According to ML-r²SCAN+rVV10 with HSE06 band edges, zinc-site lithium in TiZnSe2S2 in P-1 (in the growth that favours it most) (remark: further charges may be stable) has a formation energy with Fermi level in mid gap of 0.15 eV.
According to ML-r²SCAN+rVV10, glassy Si-C-N (32 at.% C and 20 at.% N, balance Si, mass density 2.588 g cm⁻³) (remark: a learned potential made the glass) has a formation energy of -0.15 eV/atom.
At the ML-HSE06 + spin-orbit coupling level, tin/Si0.625Ge0.375, (001) orientation, at the in-plane lattice constant of Si0.75Ge0.25 (remark: this method failed a lab check) shows a hole barrier from the first layer into the second of 0.77 eV.
At the ML-r²SCAN, quasi-harmonic to first order level, La2Ni2Ag in Immm shows a mean linear thermal expansion at 300 K by r2SCAN of 14.4 10⁻⁶/K.
According to ML-DFT (r2SCAN), the interchange of one Co atom and one In atom in CoIn2S4 in I-4 (charge: 0) has an energy to exchange two nearby atoms of 0.67 eV.
According to ML-DFT (r2SCAN), glassy Ge0.04As0.16Se0.8 (remark: a learned potential made the glass) has a static dielectric constant of 9.2.
According to an ML model of a dielectric-dependent hybrid + spin-orbit coupling, β-Al1.25Ga0.75O3/β-In0.25Ga1.75O3, (010) orientation, at the in-plane lattice constant of β-Al0.5In0.25Ga1.25O3 (remark: this method failed a lab check) has an electron barrier from the first layer into the second of -1.48 eV.
At the ML-DFT (r2SCAN) level, the (111) face of FeCoNi2B2 in Fmm2 shows a work function of 4.58 eV.
At the ML-r²SCAN+rVV10 level, the (13-40) face of Ca3GaN3 in P63/m (from the bulk band edges) shows an ionization energy of 3.56 eV.
According to ML-DFT (r2SCAN), Al2SbO6 in P42/mnm has a formation energy of -2.36 eV per atom.
According to ML-hybrid DFT (HSE06), interstitial beryllium in ZnBeTe2 in I-42d (remark: further charges may be stable) has a transition level above valence band (0/-1) of 2.20 eV.
At the ML-DFT (r2SCAN) level, Rb2PdF6 in Fm-3m shows an electronic permittivity of 2.25.